Estimated by a model fitted to DFT

ML-predicted HSE06 predicts that a nearest-neighbor pair of substitutional Ni on the Zn sublattice and substitutional F on the S sublattice in zinc-blende ZnS has a binding energy associated with F_S(+1) + Ni_Zn(0) → F_S–Ni_Zn(+1) of 0.38 eV.
estimated HSE06 predicts that interstitial K directly beside an interstitial Na atom in α-quartz SiO2 [P3221] has a neutral complex dissociation energy of 3.65 eV.
surrogate HSE06 predicts that Au on C's site next to S on C's site in zinc-blende SiC (remark: shallow levels aren't counted) has a ε(0/-1) − E_V of 1.61 eV.
surrogate HSE06 gives the V_Zr-Mn_i pair in monoclinic ZrO2 [P21/c] (remark: shallow levels aren't counted) a ε(+2/+1) referenced to the valence band edge of 1.39 eV.
ML-HSE06 predicts that Hf_Y bound to a nearest-neighbour Y vacancy, q = -2 in bixbyite Y2O3 has an activation energy for migration of 3.17 eV.
estimated HSE06 gives S substituting for Si with Fe at an interstitial site as its nearest neighbour in c-Si a binding energy for S_Si(0) + Fe_i(0) → S_Si–Fe_i(0) of 0.96 eV.
ML-predicted DFT-HSE06 gives diffusion of interstitial vanadium in fluorite-type CaF2 (+3 charge state) a migration barrier of 2.03 eV.
ML-predicted HSE06 gives Sr on the Ge sublattice adjacent to substitutional In on the Ge site in quartz-type GeO2 (remark: shallow levels aren't counted) a thermodynamic -2/-3 level above the valence band of 3.84 eV.
surrogate r2SCAN predicts that the +2 state of Te(O) diffusing via V(O) in Al2O3 [R-3c] (corundum) has an activation energy for migration of 3.38 eV.
surrogate HSE06 gives F on the O sublattice and P occupying one In site side by side in bixbyite In2O3 [Ia-3] a charge-conserving binding energy for F_O(+1) + P_In(+2) → F_O–P_In(+3) of -0.06 eV.
ML-estimated HSE06 gives the Fe_Cu-Zn_Cu complex in cuprite Cu2O a complex binding energy, Fe_Cu(0) + Zn_Cu(0) → Fe_Cu–Zn_Cu(0) of 0.38 eV.
ML-predicted HSE06 gives a vacancy left by a missing Ga atom and Si occupying one Ga site side by side in InGaZnO4 [P2/m] (an ordered alloy) a stabilization energy of the pair in Si_Ga(+1) + v_Ga(-3) → Si_Ga–v_Ga(-2) of 1.39 eV.